Machine-learning estimates, not calculations

Q: What does ML-r2SCAN+rVV10 give for Pm-3m LaB6(111) on Pnnm Ti2Se(010)?
A: The W_sep is 2.1 J/m².

Q: What does ML-r2SCAN+rVV10 give for a hexagonal Tl(10-11)/tetragonal VNi3(101) stack?
A: The W_sep is 2.7 J/m².

Task: estimate the ML-r2SCAN+rVV10 result for a tetragonal MoB(001)/trigonal IrGe4(10-10) stack.
Answer: W_sep 2.6 J/m²

Q: What does ML-r2SCAN+rVV10 give for a cubic NdCd(111)/hexagonal TaSi2(10-10) stack?
A: The W_sep is 3 J/m².

Q: What does ML-r2SCAN+rVV10 give for Im-3m Fe(110) on Pbcn Rh2O3(001) (remark: this method failed a lab check: work of separation)?
A: The W_sep is 4.1 J/m².

Task: estimate the ML-r2SCAN+rVV10 result for a cubic Lu2O3(100)/trigonal Rb2PtC2(10-10) stack.
Answer: W_sep 0.6 J/m²

Task: estimate the ML-r2SCAN+rVV10 result for a cubic BaMoO3(110)/monoclinic BiScO3(010) stack (remark: this method failed a lab check: work of separation).
Answer: W_sep 2.3 J/m²

Q: What does ML-r2SCAN+rVV10 give for a cubic NbC(100)/orthorhombic ZnO2H2(001) stack (remark: this method failed a lab check: work of separation)?
A: The W_sep is 1 J/m².

Q: What does ML-r2SCAN+rVV10 give for an orthorhombic Pd7Se4(110)/monoclinic Ni3Sn4(100) stack?
A: The W_sep is 3 J/m².

Q: What does ML-r2SCAN+rVV10 give for Pm-3m YPt3(111) on Fm-3m Ag(100)?
A: The W_sep is 2.6 J/m².

Task: estimate the ML-r2SCAN+rVV10 result for a hexagonal CdBr2(0001) [4H polytype]/rhombohedral MoS2(0001) stack.
Answer: W_sep 0.2 J/m²

Q: What does ML-r2SCAN+rVV10 give for a rhombohedral HgIn(01-12)/orthorhombic Ru4Si3(001) stack?
A: The W_sep is 2.1 J/m².

Task: estimate the ML-r2SCAN+rVV10 result for a hexagonal MoTe2(0001)/tetragonal CuBSe2(101) stack.
Answer: W_sep 0.4 J/m²

Task: estimate the ML-r2SCAN+rVV10 result for a cubic LiTl(100)/hexagonal Co(10-10) stack.
Answer: W_sep 2.2 J/m²

Task: estimate the ML-r2SCAN+rVV10 result for a tetragonal Nb4O5(201)/cubic NbC(100) stack.
Answer: W_sep 1.6 J/m²

Task: estimate the ML-r2SCAN+rVV10 result for Pm-3m NiAl(110) on I-42d CaGeN2(110) (remark: this method failed a lab check: work of separation).
Answer: W_sep 1.5 J/m²

Task: estimate the ML-r2SCAN+rVV10 result for a hexagonal SrPd5(0001)/tetragonal Ca4As2O(001) stack (remark: this method failed a lab check: work of separation).
Answer: W_sep 2.2 J/m²

Q: What does ML-r2SCAN+rVV10 give for a hexagonal Zr(0001)/cubic Yb(111) stack?
A: The W_sep is 2.3 J/m².

Task: estimate the ML-r2SCAN+rVV10 result for a monoclinic Pd7Se2(10-1)/cubic CaO(100) stack (remark: this method failed a lab check: work of separation).
Answer: W_sep 1 J/m²

Q: What does ML-r2SCAN+rVV10 give for RuAl(110)/N-terminated tungsten carbide-structured TaN(10−12) (remark: this method has passed no lab check, and failed one on pairs that react)?
A: The W_sep is 2.8 J/m².

Task: estimate the ML-r2SCAN+rVV10 result for P63/mmc Tm(0001) on P-3m1 Co2AlSi2(0001).
Answer: W_sep 4 J/m²

Q: What does ML-r2SCAN+rVV10 give for a tetragonal CrO2(101)/tetragonal ZrO2(100) stack (remark: this method failed a lab check: work of separation)?
A: The W_sep is 1.9 J/m².

Q: What does ML-r2SCAN+rVV10 give for Ag(111)/LiGaO2(010) (remark: this method failed a lab check: a work of adhesion's change between two substrates)?
A: The W_sep is 0.9 J/m².

Q: What does ML-r2SCAN+rVV10 give for Ca(001)/NiGe(111) (remark: this method has passed no lab check, and failed one on pairs that react)?
A: The W_sep is 2.2 J/m².

Task: estimate the ML-r2SCAN+rVV10 result for a tetragonal Gd2BiO2(101)/cubic AlAs(110) stack (remark: this method failed a lab check: work of separation).
Answer: W_sep 0.9 J/m²

Q: What does ML-r2SCAN+rVV10 give for an orthorhombic Cu3Al(001)/hexagonal GaN(10-10) stack (remark: this method failed a lab check: work of separation)?
A: The W_sep is 2.2 J/m².

Task: estimate the ML-r2SCAN+rVV10 result for a tetragonal Ti2N(210)/cubic Na(110) stack.
Answer: W_sep 1.1 J/m²

Q: What does ML-r2SCAN+rVV10 give for V(110)/α-cristobalite-structured SiO2(111) (remark: this method failed a lab check: a work of adhesion's change between two substrates)?
A: The W_sep is 1.7 J/m².

Q: What does ML-r2SCAN+rVV10 give for a hexagonal TiB2(0001)/tetragonal BaAu2O4(110) stack (remark: this method failed a lab check: work of separation)?
A: The W_sep is 6.1 J/m².

Task: estimate the ML-r2SCAN+rVV10 result for Pm-3n W(100) on Fm-3m ThN(110).
Answer: W_sep 3.5 J/m²

Q: What does ML-r2SCAN+rVV10 give for a cubic HfB12(111)/cubic LaN(100) stack (remark: this method failed a lab check: work of separation)?
A: The W_sep is 2.7 J/m².

Q: What does ML-r2SCAN+rVV10 give for a tetragonal TaAs(103)/rhombohedral Ba2PCl(10-14) stack (remark: this method failed a lab check: work of separation)?
A: The W_sep is 0.8 J/m².